Surrogate-model predictions

Task: estimate the ML-r²SCAN+rVV10 result for Na(110) deposited on LiNbO3(11−20) (lithium niobate structure) (remark: this method failed a lab check: a work of adhesion's change between two substrates).
Answer: interface separation energy 0.99 J m⁻²

Task: estimate the ML-r²SCAN+rVV10 result for the K2Se3(110)/MgGeO3(11-1) interface.
Answer: work of separation per unit area 0.68 J m⁻²